Source of all values: a machine-learned model estimating the named method's output, not calculations or measurements. Some random noise has been added.

The relaxed separation energy per unit area for Au(111)/Sr-terminated SrHfO3(101) (orthorhombic perovskite type) with chlorine impurities at 1.1e15 cm⁻² between film and substrate (remark: this method failed a lab check: a work of adhesion's change between two substrates), according to ML-estimated r²SCAN+rVV10, is 1.3 J/m^2.
Applied to Si2N2O(110) (sinoite type) covered first with 3.0e14 atoms/cm² of chromium and then with Sc(0001) (remark: not checked against measurements), ML-estimated r²SCAN gives the relaxed work of separation as 2.3 J/m^2.
In the case of the Te_O–C_i pair in rutile tin(IV) oxide, the pair binding energy (neutral defects, positive = bound) from ML-estimated HSE is 0.7 eV.
For reference, the ML-estimated r²SCAN separation energy per unit area (after relaxation, impurity kept on the side that minimizes the energy) for AgMg(110) on MoB2(10-14) (rhombohedral MoB2 type) with chlorine impurities at 1.3e15 cm⁻² trapped beneath the film (remark: not checked against measurements) is about 0.32 J/m^2.
For cobalt at an interstitial site where CuTe (relaxed from COD 1526237) meets Si(110) (remark: an idealized interface), we find the ML-estimated r²SCAN interface segregation energy to be -1.5 eV.
For a single silver adatom captured by an empty Se lattice site in MoSe2 monolayer, the pair dissociation energy (energy needed to split the neutral pair into isolated neutral defects) expected from ML-estimated HSE is about 2.6 eV.
